Estimated by a model fitted to DFT

[estimated HSE06] α-Al2O3, nearest-neighbor pair of interstitial Cr and substitutional As on the O sublattice (remark: shallow levels aren't counted): transition level below conduction band (+2/+1) = 5.3 eV
[estimated HSE06] hexagonal La2O3, nearest-neighbour configuration of the Li_i defect and substitutional Sn on the La site (remark: shallow levels aren't counted): +2/0 level below the conduction band minimum = 1.8 eV
[ML-predicted HSE06] wurtzite GaN, 1NN complex of substitutional C on the Ga site with O at an interstitial site (remark: shallow levels aren't counted): transition level below conduction band (+1/-1) = 1.1 eV
[ML-HSE06] 3C-SiC, Sc substituting for Si next to a vacancy on the Si site (remark: shallow levels aren't counted): CBM-referenced depth of ε(+1/0) = 2.05 eV
[ML-HSE06] MgO (Fm-3m), F occupying one O site as a nearest neighbour of Sr on the Mg sublattice (remark: shallow levels aren't counted): distance of the +1/0 level below the conduction band = 0.26 eV
[ML-predicted HSE06] quartz-type GeO2, complex of P substituting for Ge and a Ti_Ge substitution (remark: shallow levels aren't counted): +1/-1 level below the conduction band minimum = 0.4 eV
[estimated HSE06] zinc-blende SiGe (F-43m), C_Si-O_Si complex, an ordered alloy (remark: shallow levels aren't counted): 0/-1 thermodynamic level below the CBM = 0.13 eV
[surrogate HSE06] InGaZnO4 (P2/m), Ba_Ga-N_i complex, an ordered alloy (remark: shallow levels aren't counted): transition level below conduction band (+1/0) = 1.39 eV
[ML-HSE06] silicon, nearest-neighbor pair of a cobalt atom at an interstitial site and bismuth replacing a silicon atom (remark: shallow levels aren't counted): ε(+2/+1) measured down from the conduction band edge = 0.43 eV
[ML-estimated HSE06] monoclinic ZrO2, lanthanum atom occupying a zirconium site next to an extra, interstitial chromium atom (remark: shallow levels aren't counted): depth of the +1/0 level below the CBM = 2.28 eV
[surrogate HSE06] β-Ga2O3, lanthanum replacing a gallium atom beside hafnium in place of one gallium atom (remark: shallow levels aren't counted): transition level below conduction band (+2/+1) = 3.86 eV
[estimated HSE06] Hf0.5Zr0.5O2 in hafnia's polar orthorhombic form, with Hf and Zr in alternate (001) planes, Ag_Hf-La_Zr complex (remark: shallow levels aren't counted): depth of the -1/-2 level below the CBM = 4.38 eV
[estimated HSE06] zinc-blende GaAs (F-43m), Te at an As site next to interstitial K (remark: shallow levels aren't counted): E_C − ε(+2/0) = 0.06 eV
[estimated HSE06] m-HfO2, W substituting for Hf in the first coordination shell of one C atom in place of a host O atom (remark: shallow levels aren't counted): distance of the -2/-3 level below the conduction band = 0.05 eV
[ML-estimated HSE06] rhombohedral LaAlO3, one Na atom in an interstitial position next to Sr substituting for La (remark: shallow levels aren't counted): +2/+1 transition level relative to the CBM (downward) = 5.32 eV
[ML-HSE06] anatase TiO2, Na atom at an interstitial site paired with a Ti interstitial (remark: shallow levels aren't counted): depth of the +5/+4 level below the CBM = 0.64 eV